B6 Ti1 Zr2 (P2/m) | ML-DFT (r2SCAN) | bulk modulus B0 246 GPa
Ba1 Ir2 Sb1 Sn1 (P2_1/m) | ML-DFT (r2SCAN) | bulk modulus B0 106 GPa
Ca1 Sc1 Se1 Te2 Tl1 (Cmcm) | ML-DFT (r2SCAN) | bulk modulus B0 37.4 GPa
Y3Ga11 (Immm) | ML-r2SCAN+rVV10 | bulk modulus B0 78 GPa
Au1 Hf6 Sn1 (Pm-3) | ML-DFT (r2SCAN) | bulk modulus B0 126 GPa
V2Bi3RuBr6O3 (P21/c) | ML-r2SCAN+rVV10 | bulk modulus B0 28.4 GPa
Ga4 Sc5 Te1 (I4/m) | ML-r2SCAN+rVV10 | bulk modulus B0 77 GPa
Al3 La2 Pd5 (R-3m) | ML-DFT (r2SCAN) | bulk modulus B0 104 GPa